Learned estimates of DFT results (not first-principles results).

| Crystal | Symmetry | Functional | Average electron effective mass [mₑ] |
|---|---|---|---|
| Ba2MgSi2O6 | R-3m | ML-r2SCAN | 1.21 |